# A fitted model's guesses for materials that may not exist

According to ML-r2SCAN with HSE06's shift, amorphous Si51Al49 oxynitride with 28% N (remark: a learned potential made the glass; this method failed a lab check) has an estimated Tauc bandgap E_g of 5.46 eV.

According to ML-r2SCAN with HSE06's shift, Ge52Te48 glass (remark: a learned potential made the glass; this method failed a lab check) has an estimated Tauc bandgap E_g of 0.34 eV.

At the ML-r2SCAN with HSE06's shift level, (BaO)0.542(Al2O3)0.205(SiO2)0.253 glass (remark: a learned potential made the glass; this method failed a lab check) shows an estimated Tauc bandgap E_g of 5.36 eV.

According to ML-r2SCAN with HSE06's shift, (Nb2O5)0.449(SiO2)0.478(HfO2)0.072 glass (remark: a learned potential made the glass; this method failed a lab check) has an estimated Tauc bandgap E_g of 4.40 eV.

According to ML-r2SCAN with HSE06's shift, As5Sb32Se63 glass (remark: a learned potential made the glass; this method failed a lab check) has an estimated Tauc bandgap E_g of 1.35 eV.

According to ML-r2SCAN with HSE06's shift, (HfO2)0.947(Ta2O5)0.037(Al2O3)0.016 glass (remark: a learned potential made the glass; this method failed a lab check) has an estimated Tauc bandgap E_g of 5.20 eV.

At the ML-r2SCAN with HSE06's shift level, Ge34As46Sb2Te18 glass (remark: a learned potential made the glass; this method failed a lab check) shows an estimated Tauc bandgap E_g of 0.45 eV.

According to ML-r2SCAN with HSE06's shift, Ge17As5Se78 glass (remark: a learned potential made the glass; this method failed a lab check) has an estimated Tauc bandgap E_g of 1.71 eV.

At the ML-r2SCAN with HSE06's shift level, (ZrO2)0.63(GeO2)0.37 glass (remark: a learned potential made the glass; this method failed a lab check) shows an estimated Tauc bandgap E_g of 5.16 eV.

At the ML-r2SCAN with HSE06's shift level, (Ta2O5)0.644(HfO2)0.186(ZnO)0.119(Bi2O3)0.051 glass (remark: a learned potential made the glass; this method failed a lab check) shows an estimated Tauc bandgap E_g of 4.61 eV.

According to ML-r2SCAN with HSE06's shift, Al0.56Hf0.44O1.167N0.369 glass (remark: a learned potential made the glass; this method failed a lab check) has an estimated Tauc bandgap E_g of 4.25 eV.

At the ML-r2SCAN with HSE06's shift level, Ge44Te35Se8S13 glass (remark: a learned potential made the glass; this method failed a lab check) shows an estimated Tauc bandgap E_g of 0.56 eV.

At the ML-r2SCAN with HSE06's shift level, (Ga2O3)0.34(SnO2)0.468(In2O3)0.078(ZnO)0.113 glass (remark: a learned potential made the glass; this method failed a lab check) shows an estimated Tauc bandgap E_g of 2.57 eV.

At the ML-r2SCAN with HSE06's shift level, amorphous Cu61B39 oxynitride with 39% N (remark: a learned potential made the glass; this method failed a lab check) shows an estimated Tauc bandgap E_g of 3.09 eV.

According to ML-r2SCAN with HSE06's shift, amorphous Al51Sr41Fe8 oxide (remark: a learned potential made the glass; this method failed a lab check) has an estimated Tauc bandgap E_g of 4.73 eV.

According to ML-r2SCAN with HSE06's shift, Ge14Sb41Te16S29 glass (remark: a learned potential made the glass; this method failed a lab check) has an estimated Tauc bandgap E_g of 0.59 eV.

According to ML-r2SCAN with HSE06's shift, amorphous As27Te41Sb32 (remark: a learned potential made the glass; this method failed a lab check) has an estimated Tauc bandgap E_g of 0.57 eV.

At the ML-r2SCAN with HSE06's shift level, amorphous As60Sr40 oxide (remark: a learned potential made the glass; this method failed a lab check) shows an estimated Tauc bandgap E_g of 4.62 eV.

At the ML-r2SCAN with HSE06's shift level, Ta18Te10Se72 glass (remark: a learned potential made the glass; this method failed a lab check) shows an estimated Tauc bandgap E_g of 1.36 eV.

According to ML-r2SCAN with HSE06's shift, Hf0.82Al0.18O1.057N0.569 glass (remark: a learned potential made the glass; this method failed a lab check) has an estimated Tauc bandgap E_g of 3.64 eV.

At the ML-r2SCAN with HSE06's shift level, amorphous Bi63Al25Hf12 oxide (remark: a learned potential made the glass; this method failed a lab check) shows an estimated Tauc bandgap E_g of 3.38 eV.

At the ML-r2SCAN with HSE06's shift level, Ga45Ge35Se20 glass (remark: a learned potential made the glass; this method failed a lab check) shows an estimated Tauc bandgap E_g of 0.73 eV.

At the ML-r2SCAN with HSE06's shift level, Si0.47Al0.46B0.07O1.305N0.287 glass (remark: a learned potential made the glass; this method failed a lab check) shows an estimated Tauc bandgap E_g of 5.75 eV.

At the ML-r2SCAN with HSE06's shift level, Y0.39Hf0.31Al0.3O0.776N0.586 glass (remark: a learned potential made the glass; this method failed a lab check) shows an estimated Tauc bandgap E_g of 3.64 eV.